Calculated results with some random noise added

- alpha-Al2O3 [R-3c], Hf on Al's site next to La on Al's site: approximate HSE06 hybrid DFT transition level above valence band (0/-1) 7.75 eV